ML estimates for materials that may not exist

Ga2Zn3Sc2Te2Se7 [P4/nmm, #129] / ML-r2SCAN+rVV10 (remark: without LO-TO splitting) / highest phonon wavenumber at q = 0 (without LO–TO splitting) 302 1/cm
Al2Pt3Ba [P6/mmm, #191] / ML-r²SCAN (remark: without LO-TO splitting) / highest phonon wavenumber at q = 0 (without LO–TO splitting) 357 1/cm
VRaN2 [Cmce, #64] / ML-r²SCAN (remark: without LO-TO splitting) / highest phonon wavenumber at q = 0 (without LO–TO splitting) 827 1/cm
ZrTeF2 [P4/nmm] / ML-r²SCAN (remark: without LO-TO splitting) / highest phonon wavenumber at q = 0 (without LO–TO splitting) 440 1/cm
Bi2HfS5 [Pnma] / ML-r²SCAN (remark: without LO-TO splitting) / highest phonon wavenumber at q = 0 (without LO–TO splitting) 339 1/cm
Ni2Zn [Immm, #71] / ML-r²SCAN (remark: without LO-TO splitting) / highest phonon wavenumber at q = 0 (without LO–TO splitting) 271 1/cm
FeBa2AsS5 [Pnma, #62] / ML-r2SCAN+rVV10 (remark: without LO-TO splitting) / highest phonon wavenumber at q = 0 (without LO–TO splitting) 420 1/cm
GaY7O12 [C2/c, #15] / ML-r²SCAN (remark: without LO-TO splitting) / highest phonon wavenumber at q = 0 (without LO–TO splitting) 638 1/cm
La3YO6 [Cmc21] / ML-r²SCAN (remark: without LO-TO splitting) / highest phonon wavenumber at q = 0 (without LO–TO splitting) 565 1/cm
MoZrSn2O6 [I4/mmm, #139] / ML-r2SCAN+U (remark: without LO-TO splitting) / highest phonon wavenumber at q = 0 (without LO–TO splitting) 753 1/cm
LaAs2P3 [P21/m] / ML-r²SCAN (remark: without LO-TO splitting) / highest phonon wavenumber at q = 0 (without LO–TO splitting) 452 1/cm
Ba3GeO4 [Pmn21, #31] / ML-r2SCANh (remark: without LO-TO splitting) / highest phonon wavenumber at q = 0 (without LO–TO splitting) 624 1/cm
Mn2Cu2O7 [Fdd2, #43] / ML-r2SCAN+U (remark: without LO-TO splitting) / highest phonon wavenumber at q = 0 (without LO–TO splitting) 871 1/cm
ordered NiGa0.25Al0.75 [P4/mmm, #123] / ML-r²SCAN (remark: without LO-TO splitting) / highest phonon wavenumber at q = 0 (without LO–TO splitting) 346 1/cm
Nb2In2BaO9 [I4/mmm, #139] / ML-HSEsol (remark: without LO-TO splitting) / highest phonon wavenumber at q = 0 (without LO–TO splitting) 856 1/cm
Sn16SbMo7Pd3 [I-42m] / ML-r²SCAN (remark: without LO-TO splitting) / highest phonon wavenumber at q = 0 (without LO–TO splitting) 244 1/cm
Lu3O4Cl [C2/c, #15] / ML-r²SCAN (remark: without LO-TO splitting) / highest phonon wavenumber at q = 0 (without LO–TO splitting) 634 1/cm
Cu3ScSi2 [Immm, #71] / ML-r2SCAN+rVV10 (remark: without LO-TO splitting) / highest phonon wavenumber at q = 0 (without LO–TO splitting) 408 1/cm
KAl2GeAs [P-3m1] / ML-r²SCAN (remark: without LO-TO splitting) / highest phonon wavenumber at q = 0 (without LO–TO splitting) 349 1/cm
TaNaBr2 [P63/mmc, #194] / ML-r²SCAN (remark: without LO-TO splitting) / highest phonon wavenumber at q = 0 (without LO–TO splitting) 242 1/cm
Pa2P [P63/mmc, #194] / ML-r²SCAN (remark: without LO-TO splitting) / highest phonon wavenumber at q = 0 (without LO–TO splitting) 260 1/cm
ZrTiCu2Ge4 [P4mm] / ML-r²SCAN (remark: without LO-TO splitting) / highest phonon wavenumber at q = 0 (without LO–TO splitting) 273 1/cm
C12H23BrO3 [P-1, #2] / ML-r²SCAN (remark: without LO-TO splitting) / highest phonon wavenumber at q = 0 (without LO–TO splitting) 3154 1/cm
MgBi2O4 [P4/ncc, #130] / ML-r2SCANh (remark: without LO-TO splitting) / highest phonon wavenumber at q = 0 (without LO–TO splitting) 674 1/cm